amorphous Zn52Si27Se14Ge7 oxide was studied in ML-r2SCAN+rVV10 (remark: a learned potential made the glass), where its material density equals 4.2 g cm⁻³.